## Ga2 In1 P3 (Cc), gallium interstitial
ML-r2SCAN+rVV10 with HSE06 band edges results
remark: further charges may be stable
trap level Et − Ev (+1/0): 2.05 eV